ML estimates

Q: What does an ML model of a dielectric-dependent hybrid + SOC give for the PbHfO3–BaTiO3 heterointerface on BaHf0.75Ti0.25O3(001) (remark: this method failed a lab check)?
A: The valence band step from BaTiO3 to PbHfO3 is 0.40 eV.

Q: What does an ML model of a dielectric-dependent hybrid + SOC give for Ba0.5Pb0.5TiO3/LaSc0.75In0.25O3 on NdScO3(001) (remark: this method failed a lab check)?
A: The valence band step from LaSc0.75In0.25O3 to Ba0.5Pb0.5TiO3 is 0.84 eV.

Q: What does an ML model of a dielectric-dependent hybrid + SOC give for the Ba0.5Sr0.5TiO3–Ca0.5Pb0.5SnO3 heterointerface on K0.5Ag0.5NbO3(001) (remark: this method failed a lab check)?
A: The valence band step from Ca0.5Pb0.5SnO3 to Ba0.5Sr0.5TiO3 is -0.46 eV.

Task: estimate the ML model of a dielectric-dependent hybrid + SOC result for the β-Al1.25Ga0.75O3–β-Al1.25In0.25Ga0.5O3 heterointerface on β-Al0.75In0.25GaO3(−201) (remark: this method failed a lab check).
Answer: valence band step from β-Al1.25In0.25Ga0.5O3 to β-Al1.25Ga0.75O3 -0.17 eV

Task: estimate the ML model of a dielectric-dependent hybrid + SOC result for the K0.5Ag0.5NbO3–SrGeO3 heterointerface on BaTi0.5Ge0.5O3(001) (remark: this method failed a lab check).
Answer: valence band step from SrGeO3 to K0.5Ag0.5NbO3 0.18 eV

Q: What does an ML model of a dielectric-dependent hybrid + SOC give for SrSn0.5Ti0.5O3/YLuO3 on SrTiO3(001) (remark: this method failed a lab check)?
A: The valence band step from YLuO3 to SrSn0.5Ti0.5O3 is -0.84 eV.

Q: What does an ML model of a dielectric-dependent hybrid + SOC give for the PbZr0.75Sn0.25O3–LaIn0.25Lu0.75O3 heterointerface on KNbO3(001) (remark: this method failed a lab check)?
A: The valence band step from LaIn0.25Lu0.75O3 to PbZr0.75Sn0.25O3 is 0.19 eV.

Task: estimate the ML model of a dielectric-dependent hybrid + SOC result for the La0.5Bi0.5InO3–PbSnO3 heterointerface on BaSn0.5Ti0.5O3(001) (remark: this method failed a lab check).
Answer: valence band step from PbSnO3 to La0.5Bi0.5InO3 0.17 eV

Q: What does an ML model of a dielectric-dependent hybrid + SOC give for the β-Al0.25In0.5Ga1.25O3–β-AlGaO3 heterointerface on β-Ga2O3(−201) (remark: this method failed a lab check)?
A: The valence band step from β-AlGaO3 to β-Al0.25In0.5Ga1.25O3 is 0.55 eV.

Task: estimate the ML model of a dielectric-dependent hybrid + SOC result for Ba0.5Pb0.5SnO3/BaSn0.5Ge0.5O3 on SrZr0.75Hf0.25O3(001) (remark: this method failed a lab check).
Answer: valence band step from BaSn0.5Ge0.5O3 to Ba0.5Pb0.5SnO3 0.00 eV

Task: estimate the ML model of a dielectric-dependent hybrid + SOC result for the SrTiO3–Sr0.5Pb0.5HfO3 heterointerface on KTaO3(001) (remark: this method failed a lab check).
Answer: valence band step from Sr0.5Pb0.5HfO3 to SrTiO3 -0.50 eV

Q: What does an ML model of a dielectric-dependent hybrid + SOC give for NaTaO3/NaNbO3 on KTa0.5Nb0.5O3(001) (remark: this method failed a lab check)?
A: The valence band step from NaNbO3 to NaTaO3 is -0.19 eV.